These calculated values have been blurred a little, so none is exact.

For the V_Hf–H_i complex in ferroelectric orthorhombic hafnia (remark: the host may rearrange around v_Hf–H_i(+2); a lower state of v_Hf–H_i(+2) may be missing; the host may rearrange around v_Hf–H_i(+1)), we find the approximate HSE06 (+2/+1) level's depth below the conduction band minimum to be about 5.3 eV.
Density functional theory with approximate dielectric-dependent hybrid + SOC puts the band offset VBM(first layer) − VBM(second layer) for the AgTaO3/CaHfO3 heterojunction (substrate: SrTiO3(001)) at 0.93 eV.
We report the approximate HSE06 binding energy for neutral pair from neutral constituents (energy released on pairing) for the Si_Al–H_i complex in θ-aluminum oxide as 3.77 eV.
As for the arsenic–vacancy pair moving on the carbon sublattice in diamond-cubic carbon (1- charge state) (remark: r2SCAN's barrier changed by -0.77 eV from the smaller supercell to the larger, so it may not be converged in the cell's size), the energy barrier for three-dimensional migration with approximate HSE06 comes out at 8.81 eV.
Modelling Be on In's site next to Mg on In's site in zinc-blende InP (F-43m) with approximate HSE06, one finds that the binding energy for (Be_In-Mg_In)⁻² from Be_In⁻¹ + Mg_In⁻¹ (energy released on pairing) is -0.31 eV.
Going by approximate r²SCAN with HSE06 band edges, the p-SBH for CaTa/SiO2 (remark: a learned potential made the glass; doubtful) should be 6.41 eV.
Result for the Hf_In–O_i complex in IGZO (InGaZnO4) (P2/m, ordered mixed crystal), approximate HSE06 level, binding energy for E_F = E_v + E_g/2 (energy released on pairing): about 0.69 eV.
Question: For R-3c AlF3(0001) on Pbcm PbO(100), what is the band offset VBM(film) − VBM(substrate) in approximate r²SCAN+rVV10 with HSE06 band edges? Answer: about -8.9 eV.
Approximate r2SCAN diffusion activation energy for the cobalt–vacancy pair moving on the iridium sublattice in fcc iridium: about 3.8 eV.
The entry for a vacancy of Ca next to a vacancy of F in CaF2 (Fm-3m) records the approximate HSE06 binding energy for (V_Ca-V_F)⁻¹ from V_Ca⁻² + V_F⁺¹ (energy released on pairing) as about 1.26 eV.
The approximate r2SCAN data give the E_rel (lowest found at r = 4.71 Å, q = 0, zero at the nearest pair) for the Al_Ge–P_Ge complex in diamond-cubic germanium (Fd-3m) as 0.44 eV.
